According to ML-HSE06 on a learned potential's paths, fluorine diffusion via vacancies in FrThSe2F (P21/m) (ion charge: -1, path: the easiest) has a migration barrier of 0.86 eV. At the ML-r2SCAN+rVV10 level, the (01-11) surface plane of Sn5PdPb2Se5S (P-3m1) shows a work function Φ of 4.28 eV. According to ML-rev-vdW-DF2, AsSe (P-3m1) has a predicted E_g of 0.00 eV. At the ML-hybrid DFT (HSE06) level, Ca4Tb21Ru3I38Br6 (R-3) (remark: 4f levels left out) shows a predicted E_g of 0.49 eV. At the ML model of a learned potential level, amorphous Si–Se (36 at.% Si and 64 at.% Se) shows a volumetric mass density of 3.00 g cm⁻³. At the ML-r2SCAN+rVV10 level, amorphous Si-B-O-N (cation ratio Si:B = 51:49, N/(N+O) = 0.52) (remark: a learned potential made the glass) shows a formation energy of -1.75 eV per atom. At the ML-r2SCAN+rVV10 level, SePo (R3m) shows a shear modulus G of 15.2 GPa. According to ML-DFT (r2SCAN), Ba2Ga3Zn4Sb (P-4m2) has an E_form of -0.42 eV per atom.